Properties predicted by machine learning for known or invented materials (not first-principles results):

Crystal	Space group	Theory	Static dielectric constant κ
orthorhombic Cd4S3Se	Pmn21, no. 31	ML-HSEsol	9
monoclinic Cd2MgO8P2	P21/c, no. 14	ML-DFT-r2SCAN	9
rhombohedral MgSe2Sr	R-3m, no. 166	ML-r²SCAN and r²SCAN+rVV10	14
cubic O4Sr3Zn	Pm-3m, no. 221	ML-DFT-r2SCAN	40
monoclinic AsNaS2	P21/c, no. 14	ML-DFT-r2SCAN	9
rhombohedral At3NaSn	R3c, no. 161	ML-r²SCAN+rVV10	20
Gd4Mg2Zr3Ge3O20	Cm	ML-r²SCAN, with HSE06's ε∞	17
trigonal Cd3Mg10SSe15Zn3	P3m1, no. 156	ML-DFT-r2SCAN	8